Crystal  Symmetry  Method  WF [eV]
Pd₃Cu(101̄1) surface  R3̄m, rhombohedral  ML-r2SCAN meta-GGA  4.99